Rough figures, taken from calculations and perturbed at random

crystal & symmetry & system & method & migration barrier in the (0 0 1) plane [eV] \\
\hline
BN & P6$_3$/mmc & interstitial tin (Sn$_{\mathrm{i}}$) diffusion, hexagonal, charge state +2 & approximate HSE06 hybrid DFT & 0.95 \\